1. Cd4GeSe6 (Cc): ML-r2SCAN S-wave velocity V_S 1.71 km s⁻¹
2. cubic ZnSe(100) on cubic ZnGa2O4(100): ML-r²SCAN+rVV10 potential step due to the interface dipole -0.15 eV